Machine-learning estimates for known or invented materials (not calculations).

tetragonal Nb10 S3 Te1 (space group #99) by ML-r2SCAN+rVV10 → minimum unscreened ħω_p over polarizations 1.8 eV
tetragonal Ir1 La1 Sn5 (space group #123) by ML-r2SCAN → minimum unscreened ħω_p over polarizations 3.8 eV
In2ZnGe2 (space group P4/mbm) by ML-r2SCAN → minimum unscreened ħω_p over polarizations 5.4 eV
Tb3DyAs4Se4 (space group Pnma) by ML-r2SCAN → minimum unscreened ħω_p over polarizations 0.2 eV
Y3La4Si2 (space group C2/m) by ML-r2SCAN → minimum unscreened ħω_p over polarizations 1.5 eV
tetragonal Fe3 Ga2 Ni4 Sn8 (space group #114) by ML-r2SCAN → minimum unscreened ħω_p over polarizations 2.3 eV
Ca2Lu3Sc3Zn3Ir8 (space group P2/m) by ML-r2SCAN → minimum unscreened ħω_p over polarizations 2.7 eV
tetragonal Al1 Hf2 Si2 (space group #127) by ML-r2SCAN → minimum unscreened ħω_p over polarizations 3.5 eV
monoclinic Pd4 Sn2 Y3 (space group #12) by ML-r2SCAN → minimum unscreened ħω_p over polarizations 2.4 eV
monoclinic Co3 Rh3 W2 (space group #6) by ML-r2SCAN → minimum unscreened ħω_p over polarizations 2.5 eV
hexagonal Ca3 Ga3 In2 Mg1 (space group #189) by ML-r2SCAN → minimum unscreened ħω_p over polarizations 3.5 eV
monoclinic Ca2 Ga8 La3 Pt10 Sc3 (space group #3) by ML-r2SCAN → minimum unscreened ħω_p over polarizations 2.1 eV
tetragonal Ir1 Nb1 Ru2 (space group #123) by ML-r2SCAN → minimum unscreened ħω_p over polarizations 7.0 eV
TiBa3Zn (space group Cmcm) by ML-r2SCAN → minimum unscreened ħω_p over polarizations 1.3 eV
tetragonal Al2 Nb5 Rh1 (space group #115) by ML-r2SCAN → minimum unscreened ħω_p over polarizations 2.7 eV
tetragonal Ba1 Cu1 In2 La1 (space group #119) by ML-r2SCAN → minimum unscreened ħω_p over polarizations 2.0 eV
HfNi3B6W (space group Cmmm) by ML-r2SCAN → minimum unscreened ħω_p over polarizations 3.0 eV
monoclinic Ge1 Pt2 Y2 (space group #15) by ML-r2SCAN → minimum unscreened ħω_p over polarizations 2.2 eV
monoclinic In4 Mg2 Zn3 (space group #12) by ML-r2SCAN → minimum unscreened ħω_p over polarizations 6.8 eV
orthorhombic La1 Ni1 Te1 (space group #62) by ML-r2SCAN → minimum unscreened ħω_p over polarizations 1.5 eV
Zr12CuBi4Pd (space group P-3m1) by ML-r2SCAN → minimum unscreened ħω_p over polarizations 1.9 eV
Zr2Re3Zn (space group P63/mmc) by ML-r2SCAN → minimum unscreened ħω_p over polarizations 3.5 eV
AlInCu5S7 (space group P21/m) by ML-r2SCAN → minimum unscreened ħω_p over polarizations 1.2 eV
orthorhombic Al2 Mg9 Pt3 Zn7 (space group #35) by ML-r2SCAN → minimum unscreened ħω_p over polarizations 3.7 eV
orthorhombic Al1 Dy2 (space group #62) by ML-r2SCAN → minimum unscreened ħω_p over polarizations 2.1 eV
tetragonal Fe4 Ga1 Hf3 Y2 (space group #115) by ML-r2SCAN → minimum unscreened ħω_p over polarizations 1.7 eV
orthorhombic Cu1 Y2 (space group #62) by ML-r2SCAN → minimum unscreened ħω_p over polarizations 2.0 eV
tetragonal Ca5 In2 Sn1 (space group #140) by ML-r2SCAN → minimum unscreened ħω_p over polarizations 1.9 eV
rhombohedral Nb1 Zn7 (space group #166) by ML-r2SCAN → minimum unscreened ħω_p over polarizations 4.0 eV
trigonal Au2 Ge2 Sr1 Ti1 (space group #164) by ML-r2SCAN → minimum unscreened ħω_p over polarizations 1.6 eV
orthorhombic B2 Sc1 V1 (space group #38) by ML-r2SCAN → minimum unscreened ħω_p over polarizations 2.1 eV
rhombohedral B1 Zr18 (space group #166) by ML-r2SCAN → minimum unscreened ħω_p over polarizations 1.8 eV